Surrogate-model predictions

## cubic ZrC(100) on top of cubic AgBr(100)
surrogate r²SCAN+rVV10 results
remark: this method failed a lab check: work of separation
ideal work of separation (W$_{sep}$): 0.97 J m⁻²

## C15 ZrW$_2$(110) on top of orthorhombic CaBr$_2$(110)
surrogate r²SCAN+rVV10 results
remark: this method failed a lab check: work of separation
ideal work of separation (W$_{sep}$): 0.87 J m⁻²

## hexagonal VB$_2$(10-11) on top of MAX-phase Ti$_2$GaN(0001)
surrogate r²SCAN+rVV10 results
ideal work of separation (W$_{sep}$): 4.96 J m⁻²

## cubic ScPd$_3$(111) on top of hexagonal SrPd$_5$(0001)
surrogate r²SCAN+rVV10 results
ideal work of separation (W$_{sep}$): 3.62 J m⁻²

## cubic SrPd$_2$(111) on top of bcc Ta(111)
surrogate r²SCAN+rVV10 results
ideal work of separation (W$_{sep}$): 2.58 J m⁻²

## orthorhombic Cr$_3$C$_2$(001) on top of β′-TaRu(110)
surrogate r²SCAN+rVV10 results
ideal work of separation (W$_{sep}$): 5.44 J m⁻²

## orthorhombic Co$_2$Si(001) on top of fcc Ag(110)
surrogate r²SCAN+rVV10 results
ideal work of separation (W$_{sep}$): 2.34 J m⁻²

## AlB2-type ThNi$_2$(0001) on top of cubic ZnSe(111)A
surrogate r²SCAN+rVV10 results
remark: this method failed a lab check: work of separation
ideal work of separation (W$_{sep}$): 1.7 J m⁻²

## Ru(0001) on Ti-ended Ti2GaC(0001) (211 MAX structure)
surrogate r²SCAN+rVV10 results
remark: this method has passed no lab check, and failed one on pairs that react
separation work: 5.63 J m⁻²

## B2 YAg(110) on top of monoclinic BaBiO$_3$(111)
surrogate r²SCAN+rVV10 results
remark: this method failed a lab check: work of separation
ideal work of separation (W$_{sep}$): 3.88 J m⁻²

## orthorhombic CrSBr(001) on top of cubic BaSnO$_3$(110)
surrogate r²SCAN+rVV10 results
ideal work of separation (W$_{sep}$): 0.29 J m⁻²

## TiN(001) on Mo2B(101) (CuAl2 structure)
surrogate r²SCAN+rVV10 results
remark: this method has passed no lab check, and failed one on pairs that react
separation work: 2.6 J m⁻²